Machine-learning estimates, not calculations

Q: What does ML-r²SCAN+rVV10 give for an orthorhombic CrB(021)/FeSi-type PdGa(110) stack?
A: The work of separation per unit area is 3.87 J/m².

Task: estimate the ML-r²SCAN+rVV10 result for an orthorhombic GeSe(100)/orthorhombic CaSO₄(100) stack.
Answer: work of separation per unit area 0.25 J/m²

Task: estimate the ML-r²SCAN+rVV10 result for I-4 Ni3P(101) on Pbcn FeAl3Si2(110).
Answer: work of separation per unit area 3.56 J/m²

Task: estimate the ML-r²SCAN+rVV10 result for an orthorhombic InI(010)/trigonal Rb₂PtC₂(101̄0) stack.
Answer: work of separation per unit area 0.4 J/m²

Q: What does ML-r²SCAN+rVV10 give for a cubic PtSn₂(110)/orthorhombic WTe₂(001) stack?
A: The work of separation per unit area is 0.38 J/m².

Q: What does ML-r²SCAN+rVV10 give for Fd-3m YNi2(111) on Pmmn Cu3Al(001)?
A: The work of separation per unit area is 3.27 J/m².

Q: What does ML-r²SCAN+rVV10 give for a monoclinic ZrTe₃(001)/rhombohedral KSmS₂(101̄4) stack (remark: this method failed a lab check: work of separation)?
A: The work of separation per unit area is 0.36 J/m².

Q: What does ML-r²SCAN+rVV10 give for an orthorhombic CoGe₂(201)/cubic Rb₂Se(110) stack (remark: this method failed a lab check: work of separation)?
A: The work of separation per unit area is 0.61 J/m².

Q: What does ML-r²SCAN+rVV10 give for a cubic LaZn(110)/L12 VRh₃(111) stack?
A: The work of separation per unit area is 3.47 J/m².

Task: estimate the ML-r²SCAN+rVV10 result for a cubic Rb₂PtCl₆(110)/cubic Si(110) stack.
Answer: work of separation per unit area 0.76 J/m²

Q: What does ML-r²SCAN+rVV10 give for a cubic Pd₃Sn(111)/bcc Cr(100) stack?
A: The work of separation per unit area is 3.12 J/m².

Task: estimate the ML-r²SCAN+rVV10 result for a cubic BaNbO₃(100)/rhombohedral KHoS₂(0001) stack (remark: this method failed a lab check: work of separation).
Answer: work of separation per unit area 0.74 J/m²

Task: estimate the ML-r²SCAN+rVV10 result for I4/mcm Ta2B(001) on C2/m Ni3Sn4(001).
Answer: work of separation per unit area 3.73 J/m²

Task: estimate the ML-r²SCAN+rVV10 result for an orthorhombic NiSi(111)/tetragonal SnO₂(101) stack (remark: this method failed a lab check: work of separation).
Answer: work of separation per unit area 2.39 J/m²

Task: estimate the ML-r²SCAN+rVV10 result for a cubic Mo₃Si(100)/hexagonal YCu₅(101̄0) stack.
Answer: work of separation per unit area 3.47 J/m²

Task: estimate the ML-r²SCAN+rVV10 result for a tetragonal Mo₃B₂(110)/MAX-phase Zr₂InN(0001) stack.
Answer: work of separation per unit area 5.3 J/m²